Estimated by a model fitted to DFT

gadolinium scandate (001) with a cobalt monoboride (210) overlayer; ML-predicted r2SCAN+rVV10 (remark: this method failed a lab check: work of separation); work of interfacial separation 1.83 J m-2
Pnma ZrPtGe(001) on P63/mmc NiAs(10-11); ML-predicted r2SCAN+rVV10; work of interfacial separation 2.75 J m-2
arsenic telluride (201) with a tantalum(110) overlayer; ML-predicted r2SCAN+rVV10 (remark: this method failed a lab check: work of separation); work of interfacial separation 2.95 J m-2
PrMg2(110) with a Nb3Se4(10-10) overlayer; ML-predicted r2SCAN+rVV10; work of interfacial separation 1.82 J m-2
platinum manganese (110) with a platinum(100) overlayer; ML-predicted r2SCAN+rVV10; work of interfacial separation 4.54 J m-2
tetragonal molybdenum dioxide (101) with an Ir3Ge7(110) overlayer; ML-predicted r2SCAN+rVV10; work of interfacial separation 1.61 J m-2
titanium diantimonide (101) with an Y5Ge3(10-10) overlayer; ML-predicted r2SCAN+rVV10; work of interfacial separation 2.54 J m-2
Pm-3m PrHg(110) on Fm-3m NbN(100); ML-predicted r2SCAN+rVV10; work of interfacial separation 1.82 J m-2
trimolybdenum silicide (100) with a zirconium nitride (100) overlayer; ML-predicted r2SCAN+rVV10; work of interfacial separation 2.74 J m-2
BaMoO3(110) with a chrome carbide (001) overlayer; ML-predicted r2SCAN+rVV10; work of interfacial separation 2.5 J m-2
zirconium monogermanide (001) with a diiridium phosphide (110) overlayer; ML-predicted r2SCAN+rVV10; work of interfacial separation 3.18 J m-2
tetragonal zirconia(001) with a Li2CeP2(0001) overlayer; ML-predicted r2SCAN+rVV10; work of interfacial separation 0.85 J m-2
C2/m CoGe(110) on I-42d CuBSe2(101); ML-predicted r2SCAN+rVV10 (remark: this method failed a lab check: work of separation); work of interfacial separation 1.78 J m-2
Cs2PtC2(10-10) with a copper(111) overlayer; ML-predicted r2SCAN+rVV10 (remark: this method failed a lab check: work of separation); work of interfacial separation 0.59 J m-2
HfIr3(100) with an indium(110) overlayer; ML-predicted r2SCAN+rVV10; work of interfacial separation 3.6 J m-2
CaO2H2(0001) with a cesium zirconium chloride (111) overlayer; ML-predicted r2SCAN+rVV10; work of interfacial separation 0.3 J m-2
molybdenum monocarbide (10-10) with a Nb3B4(001) overlayer; ML-predicted r2SCAN+rVV10; work of interfacial separation 5.23 J m-2
aluminum niobate (001) with a V2Se9(110) overlayer; ML-predicted r2SCAN+rVV10; work of interfacial separation 0.24 J m-2
R-3m Ti8C5(0001) on Fm-3m SnTe(100); ML-predicted r2SCAN+rVV10 (remark: this method failed a lab check: work of separation); work of interfacial separation 2.97 J m-2
Pnma CoB(001) on Pm-3m MgAg(110); ML-predicted r2SCAN+rVV10; work of interfacial separation 2.93 J m-2
CoPt(101) with a silver(100) overlayer; ML-predicted r2SCAN+rVV10; work of interfacial separation 2.7 J m-2
tetragonal hafnium oxide (101) with a PdGa(111) overlayer; ML-predicted r2SCAN+rVV10 (remark: this method failed a lab check: work of separation); work of interfacial separation 1.13 J m-2
titanium disulfide (0001) with an YbIn(110) overlayer; ML-predicted r2SCAN+rVV10 (remark: this method failed a lab check: work of separation); work of interfacial separation 1.91 J m-2
TiRe(100) with a niobium diselenide (0001) overlayer; ML-predicted r2SCAN+rVV10; work of interfacial separation 2.64 J m-2